formula & symmetry & theory & ε(0) \\
\hline
TmKO$_{2}$ & I-42d & ML-r2SCAN & 8.4 \\